* Na₂USi₂O₈ [P4₂/m]: ML-r²SCAN electron effective mass 46 m₀